Machine-learning estimates for known or invented materials:

Calculations on Ni₅Si [P6₃/mcm] with ML-DFT (r2SCAN) yield a bulk modulus of 225 GPa.
With ML-r2SCAN with HSE06 band edges, we obtain for the InP (001)–NbCrN interface (remark: this method failed a lab check) an electron barrier of 0.3 eV.
With ML-r2SCAN+rVV10 with HSE06 band edges, we obtain for the R-3m Sb (0001)/P-6m2 InSe (0001) interface (remark: this method failed a lab check) an electron barrier of -0.2 eV.
Calculations on ZrMoAl [Imma] with ML-DFT (r2SCAN) yield a shear modulus of 73 GPa.
Calculations on the monolayer phosphorene/1T-TaSe₂ interface with ML-r2SCAN+rVV10 yield a unrelaxed work of separation of 0.3 J/m².
Calculations on the (100) face of ZrRaO₃ [Pnma] (from the bulk band edges) with ML-DFT (r2SCAN) yield an ionization energy of 6.0 eV.
Calculations on Ba5V2O4S8 [Cmce] with ML-DFT (r2SCAN) yield an electron effective mass of 6 electron masses.
With ML-DFT (r2SCAN), we obtain for the (010) face of MoTi₂Si₂N₆ [Pmn2₁] a work function of 4.6 eV.